Surrogate-model predictions

Within estimated HSE06, the nearest-neighbour configuration of substitutional Ta on the Zr site and the Ba_Zr substitutional defect in monoclinic ZrO2 (remark: shallow levels aren't counted) is found to have a ε(+1/-1) − E_V of 1.43 eV.
Cr migration by the interstitial mechanism in In2O3 in Ia-3 (bixbyite, charge +1) was studied in estimated r2SCAN, where its kinetic barrier to long-range diffusion equals 0.81 eV.
A K_i interstitial beside Si on the La site in A-type La2O3 was studied in ML-estimated HSE06, where its pair binding energy (Si_La(-1) + K_i(+1) → Si_La–K_i(0)) equals 0.64 eV.
The +5 state of interstitially diffusing As in HfO2 in P21/c (monoclinic) was studied in ML-estimated r2SCAN, where its hopping barrier for long-range diffusion equals 2.74 eV.
A complex of Al at a Si site and a Re_Si substitution in β-Si3N4 was studied in ML-HSE06, where its binding energy of the -3 complex equals -0.99 eV.
Within estimated HSE06, the As_N-Hf_Ga pair in wurtzite GaN (remark: shallow levels aren't counted) is found to have a transition level for +2/+1 relative to the VBM of 0.04 eV.
Within surrogate HSE06, the Fe_Ga substitutional defect in the first coordination shell of the As_Ga substitutional defect in β-Ga2O3 (remark: shallow levels aren't counted) is found to have a ε(+2/+1) above the valence band maximum of 2.77 eV.
Ga at a site normally held by Cd and Mg occupying one Cd site side by side in zinc-blende CdTe in F-43m was studied in ML-estimated HSE06, where its binding energy at E_F = the valence band's top equals 0.06 eV.
Within surrogate HSE06, a complex of substitutional Sn on the In sublattice and an O interstitial in zinc-blende InP is found to have a binding energy (positive if they attract) (between neutral defects) of 0.09 eV.
Within ML-estimated HSE06, an interstitial F atom in the first coordination shell of Ca occupying one Ga site in zinc-blende GaAs in F-43m is found to have a Fermi-level-dependent binding energy at mid-gap of 0.12 eV.
Within ML-predicted HSE06, Ru interstitial in the +1 charge state in 4H-SiC is found to have a rate-limiting migration barrier of 2.3 eV.
Within ML-HSE06, Na on Zr's site next to S on O's site in Hf0.5Zr0.5O2 in hafnia's polar orthorhombic form, with Hf and Zr in alternate (001) planes (remark: shallow levels aren't counted) is found to have a thermodynamic charge transition level (+3/+1) from the valence band of 1.71 eV.
Within surrogate HSE06, the 1NN complex of Ga on the Al sublattice with C substituting for O in theta-Al2O3 is found to have a binding energy (positive if they attract) (C_O(+5) + Ga_Al(0) → C_O–Ga_Al(+5)) of 0.14 eV.
Within ML-HSE06, interstitial Cu adjacent to Sn at a site normally held by Zn in wurtzite ZnO is found to have a complex binding energy for total charge +4 of -1.78 eV.
The Al_W-Ta_W pair in bulk 2H-WS2 was studied in estimated HSE06, where its pair binding energy (Al_W(-3) + Ta_W(-1) → Al_W–Ta_W(-4)) equals -1.59 eV.
A gallium vacancy paired with a manganese interstitial in zinc-blende GaP was studied in ML-estimated HSE06 (remark: shallow levels aren't counted), where its ε(-1/-2) above the valence band maximum equals 1.51 eV.
Within ML-estimated HSE06, B on C's site next to Zn on C's site in cubic diamond (C) is found to have an energy lowering upon pairing, B_C(-1) + Zn_C(+1) + h⁺ → B_C–Zn_C(+1) of 2.53 eV.
The Zn_Y-O_i pair in cubic Y2O3 in Ia-3 was studied in ML-estimated HSE06 (remark: shallow levels aren't counted), where its CBM-referenced depth of ε(-1/-3) equals 3.18 eV.
Sc substituting for Mo beside N on the S site in bulk 2H-MoS2 was studied in surrogate HSE06, where its binding energy associated with N_S(0) + Sc_Mo(-1) + h⁺ → N_S–Sc_Mo(0) equals 0.59 eV.
Within ML-HSE06, a single N interstitial immediately neighbouring an extra H atom between lattice sites in α-quartz SiO2 (remark: shallow levels aren't counted) is found to have a ε(+1/0) referenced to the valence band edge of 1.51 eV.
The complex formed by the vanadium interstitial and substitutional Ag on the Mg site in magnesium oxide was studied in surrogate DFT-HSE06, where its binding energy (positive if they attract) (Ag_Mg(-1) + vanadium_i(+2) → Ag_Mg–vanadium_i(+1)) equals 1.36 eV.
Sr substituting for In directly beside a single As atom replacing O in InGaZnO4 in P2/m (an ordered alloy) was studied in ML-predicted HSE06 (remark: shallow levels aren't counted), where its transition level above valence band (0/-1) equals 2.31 eV.
A Na interstitial beside interstitial Na in diamond cubic Si in Fd-3m was studied in ML-predicted HSE06 (remark: shallow levels aren't counted), where its CBM-referenced depth of ε(+2/0) equals 0.16 eV.